{"compound": "SrTe", "space_group": "Pm-3m", "system": "(321)-oriented surface, from the bulk band edges", "method": "ML-HSE06 hybrid DFT", "ionization energy [eV]": 4.08}
{"compound": "YAuF4", "space_group": "P-1", "system": "(011)-oriented surface, from the bulk band edges", "method": "ML-r2SCAN meta-GGA", "ionization energy [eV]": 6.52}
{"compound": "C32H22Cd2N6O14", "space_group": "P-1", "system": "(102)-oriented surface, from the bulk band edges", "method": "ML-HSE06 hybrid DFT", "ionization energy [eV]": 6.93}
{"compound": "Li2LaGeTe2S2", "space_group": "P-1", "system": "(001)-oriented surface, from the bulk band edges", "method": "ML-HSE06 hybrid DFT", "ionization energy [eV]": 5.37}
{"compound": "MgNiO2", "space_group": "R-3m", "system": "(11-20)-oriented surface, from the bulk band edges", "method": "ML-HSE06 hybrid DFT", "ionization energy [eV]": 6.05}
{"compound": "Ba6La2Al4O15", "space_group": "P2/c", "system": "(121)-oriented surface, from the bulk band edges", "method": "ML-HSE06 hybrid DFT", "ionization energy [eV]": 5.55}
{"compound": "MgCaZnSb2", "space_group": "Cmc21", "system": "(010)-oriented surface, from the bulk band edges", "method": "ML-HSE06 hybrid DFT", "ionization energy [eV]": 3.52}
{"compound": "Y2Te3", "space_group": "Immm", "system": "(001)-oriented surface, from the bulk band edges", "method": "ML-HSE06 hybrid DFT", "ionization energy [eV]": 5.45}